Approximate values: calculated results with some random noise added.

Note that the approximate HSE06 transition level above valence band (+1/0) for a nearest-neighbor Fe_Ga–Li_Ga pair in β-Ga2O3 is 1.14 eV.
Going by approximate r2SCAN, the free energy of segregation to grain boundaries for the Tc impurity in Mo at T = 400 K should be about -0.43 eV.
For Cl on O's site next to Li on Ga's site in β-Ga2O3 (C2/m), the transition level below conduction band (+1/0) at the approximate HSE06 level of theory is about 2.69 eV.
Next is a nearest-neighbor Li_Ga–Ti_Ga pair in monoclinic Ga2O3, where approximate HSE06 puts the binding energy (positive if they attract) (between neutral defects) at 3.15 eV.
The approximate PBE0 functional places the binding energy (positive if they attract) (La_Al(0) + v_Al(-3) → La_Al–v_Al(-3)) for a nearest-neighbor La_Al–v_Al pair in sapphire (Al2O3) (remark: La_Al–v_Al(-3) may not be converged; La_Al–v_Al can rearrange into a lower defect; v_Al can rearrange into a lower defect) at about 1.0 eV.
Modelling Ba on Hf's site next to N on O's site in monoclinic HfO2 (P21/c) (remark: Ba_Hf–N_O(0) has rearranged away from the named sites; the host may rearrange around Ba_Hf–N_O(0); the host may rearrange around Ba_Hf(0)) with approximate HSE06, one finds that the binding energy (positive if they attract) (between neutral defects) is about 2.61 eV.
The entry for a nearest-neighbor Al_Zr–Cl_O pair in monoclinic ZrO2 (P21/c) (remark: the host may rearrange around Al_Zr–Cl_O(+4)) records the approximate HSE06 metastable transition level below conduction band (+4/+3) as 4.37 eV.
